Estimates for ideal, clean interfaces

hexagonal Cr2AlC(0001)/L12 ScRh3(111) junction | ML-predicted r²SCAN+rVV10 | work of separation: 5.39 J/m²
Si-terminated Mo3Si(110)–La(001) interface | ML-predicted r²SCAN+rVV10 (remark: this method has passed no lab check, and failed one on pairs that react) | work of separation: 2.76 J/m²
NiSi(210)–Nb(110) interface | ML-predicted r²SCAN+rVV10 (remark: this method has passed no lab check, and failed one on pairs that react) | work of separation: 3.71 J/m²
monoclinic ScNbO4(110)/trigonal Mg3Nb6O11(11-20) junction | ML-predicted r²SCAN+rVV10 | work of separation: 1.57 J/m²
Ga-terminated Ti2GaC(0001)–Zr(0001) interface | ML-predicted r²SCAN+rVV10 (remark: this method has passed no lab check, and failed one on pairs that react) | work of separation: 3.68 J/m²
hexagonal Nb3S4(10-10)/face-centered cubic Ag(110) junction | ML-predicted r²SCAN+rVV10 | work of separation: 1.41 J/m²
cubic FeCo(110)/loellingite FeAs2(010) junction | ML-predicted r²SCAN+rVV10 (remark: this method failed a lab check: work of separation) | work of separation: 2.59 J/m²
Pm-3m PaIr3(111) on P63/mmc Ti2InN(0001) | ML-predicted r²SCAN+rVV10 | work of separation: 5.06 J/m²